Surrogate-model predictions

Task: estimate the estimated r²SCAN+rVV10 result for a film of A15 Nb3Au(110) on fcc platinum(111).
Answer: work of interfacial separation 5.73 J m⁻²

Task: estimate the estimated r²SCAN+rVV10 result for a film of cubic ScPt3(111) on hexagonal ruthenium(10-11).
Answer: work of interfacial separation 4.75 J m⁻²